Approximate values from a learned model for materials that may not exist (not simulated directly).

We ran ML-r2SCAN on V_La⁰ in orthorhombic La₁₂MgTiSe₉N₈ [P2₁2₁2] (La-rich) and found that its formation energy E_f is 6.94 eV.